ML-r2SCAN+rVV10 predicts that TiCr$_{2}$Sn$_{3}$O$_{14}$ (P2$_{1}$) has an effective mass of holes of 4.7 m0.

ML-DFT (r2SCAN) gives Ti$_{2}$Ru$_{3}$Al (Pbca) a heat of formation of -0.76 eV atom⁻¹.